Machine-learning estimates, not calculations

ML-estimated hybrid DFT (HSE06) run on 4H-SiC, P(C)-Pt(Si) complex (remark: shallow levels aren't counted) finished: transition level above valence band (-1/-2) = 2.61 eV
ML-predicted DFT (r2SCAN) run on monoclinic ZrO₂, C interstitial migration, q=0 finished: migration barrier = 2.12 eV
ML-hybrid DFT (HSE06) run on wurtzite AlN [P63mc], As on N's site next to a vacancy of N finished: binding energy (positive if they attract) (As_N(0) + v_N(-1) → As_N–v_N(-1)) = 1.26 eV
ML-predicted hybrid DFT (HSE06) run on tetragonal TiSrO₃ [I4/mcm], Cl(O)-Si(O) complex (remark: shallow levels aren't counted) finished: transition level below conduction band (+7/+5) = 1.72 eV
ML-predicted DFT (r2SCAN) run on bulk 2H-WS₂, La interstitial migration, q=+3 finished: migration barrier = 1.59 eV
estimated hybrid DFT (HSE06) run on hexagonal BN, Ru interstitial migration, q=0 finished: migration barrier = 0.37 eV
ML-estimated hybrid DFT (HSE06) run on monoclinic Ga₂O₃, C(O)-Ge(Ga) complex finished: binding energy (positive if they attract) (C_O(0) + Ge_Ga(+1) → C_O–Ge_Ga(+1)) = 0.35 eV
ML-estimated DFT (r2SCAN) run on wurtzite BeO, diffusion of Be-site Hf via Be vacancies, q=0 finished: migration barrier = 2.55 eV
surrogate hybrid DFT (HSE06) run on cubic Y₂O₃ [Ia-3], Na(Y)-Hᵢ complex finished: binding energy (positive if they attract) (Na_Y(-2) + H_i(-1) → Na_Y–H_i(-3)) = -0.53 eV
ML-predicted hybrid DFT (HSE06) run on bixbyite In₂O₃, Se(O)-Crᵢ complex finished: binding energy (positive if they attract) (Se_O(0) + Cr_i(+1) → Se_O–Cr_i(+1)) = 0.21 eV
ML-hybrid DFT (HSE06) run on m-HfO₂, C(O)-Fe(Hf) complex finished: binding energy (positive if they attract) (C_O(-2) + Fe_Hf(-1) → C_O–Fe_Hf(-3)) = -0.22 eV
ML-hybrid DFT (HSE06) run on diamond (C), P(C)-Hᵢ complex (remark: shallow levels aren't counted) finished: transition level above valence band (+2/+1) = 0.53 eV
ML-estimated hybrid DFT (HSE06) run on 2H-MoS₂, Ca(Mo)-Clᵢ complex finished: binding energy (positive if they attract) (Ca_Mo(0) + Cl_i(+1) → Ca_Mo–Cl_i(+1)) = 1.21 eV
ML-estimated hybrid DFT (HSE06) run on 3C-GaP, B(Ga)-Clᵢ complex finished: binding energy (positive if they attract) (B_Ga(0) + Cl_i(0) → B_Ga–Cl_i(0)) = 0.58 eV
ML-estimated hybrid DFT (HSE06) run on HfZrO4 [Pc], Mg on Hf's site next to W on Zr's site, an ordered alloy (remark: shallow levels aren't counted) finished: transition level above valence band (+2/0) = 0.79 eV
ML-predicted hybrid DFT (HSE06) run on BAs [F-43m], Y migration by the interstitial mechanism, zinc-blende, charge +3 finished: migration barrier = 2.55 eV